Machine-learning estimates, not calculations

surrogate r2SCAN+rVV10 run on Pm-3m PdCu3 (100) on I4/mmm NbGa3 (001) finished: interfacial work of separation = 4.08 J m-2
surrogate r2SCAN+rVV10 run on P-6m2 WC(11-20) on I-42m Cu2CdSnS4(103) (remark: this method failed a lab check: work of separation) finished: interfacial work of separation = 2.54 J m-2
surrogate r2SCAN+rVV10 run on Im-3m Li (110) on Pm-3m TbMg (111) finished: interfacial work of separation = 1.36 J m-2
surrogate r2SCAN+rVV10 run on I-42d AgAlTe2(101) on Pm-3m SrTiO3(110) finished: interfacial work of separation = 0.98 J m-2
surrogate r2SCAN+rVV10 run on I4/mcm TiSb2 (112) on Pmmn RuB2 (001) finished: interfacial work of separation = 2.96 J m-2
surrogate r2SCAN+rVV10 run on Fm-3m Ca (100) on I-4 Ni3P (110) finished: interfacial work of separation = 2.3 J m-2
surrogate r2SCAN+rVV10 run on Fm-3m Fe3Si(100) on Pm-3m LaAlO3(110) (remark: this method failed a lab check: work of separation) finished: interfacial work of separation = 1.86 J m-2
surrogate r2SCAN+rVV10 run on Fm-3m YH2 (111) on R-3c TeO3 (0001) (remark: this method failed a lab check: work of separation) finished: interfacial work of separation = 6.32 J m-2
surrogate r2SCAN+rVV10 run on C2/m Hf2Te (100) on P6_3/mmc Hf3Al3C5 (0001) finished: interfacial work of separation = 1.99 J m-2
surrogate r2SCAN+rVV10 run on Fm-3m LuN (100) on Fm-3m CaF2 (111) finished: interfacial work of separation = 0.92 J m-2
surrogate r2SCAN+rVV10 run on Fd-3m LaRu2(100) on R-3m Ti5Al2C3(0001) finished: interfacial work of separation = 3.94 J m-2
surrogate r2SCAN+rVV10 run on C2/m HgCdO2 (100) on Fm-3m SrS (100) finished: interfacial work of separation = 0.75 J m-2
surrogate r2SCAN+rVV10 run on interface between Ni (111) and FeB-structured TiSi (210) (remark: this method has passed no lab check, and failed one on pairs that react) finished: interfacial work of separation = 4.01 J m-2
surrogate r2SCAN+rVV10 run on Cmcm CaAg (111) on P-3m1 SiTe2 (01-11) finished: interfacial work of separation = 1.48 J m-2
surrogate r2SCAN+rVV10 run on P6/mmm ThNi2 (10-11) on Pnma YCuS2 (001) (remark: this method failed a lab check: work of separation) finished: interfacial work of separation = 1.29 J m-2
surrogate r2SCAN+rVV10 run on Pmc21 InGaN2(010) [wurtzite (10-10)] on Pnma BaI2(101) finished: interfacial work of separation = 0.78 J m-2